Surrogate-model predictions

Task: estimate the surrogate DFT-HSE06 result for the In<sub>La</sub>-F<sub>i</sub> complex in hexagonal La<sub>2</sub>O<sub>3</sub> [P-3m1].
Answer: complex binding energy for E<sub>F</sub> at the CBM (energy cost of separating the pair) 0.18 eV

Task: estimate the surrogate DFT-HSE06 result for the Al<sub>Hf</sub>-Se<sub>O</sub> complex in monoclinic HfO<sub>2</sub> [P2<sub>1</sub>/c].
Answer: complex binding energy for neutral defects (energy cost of separating the pair) 2.46 eV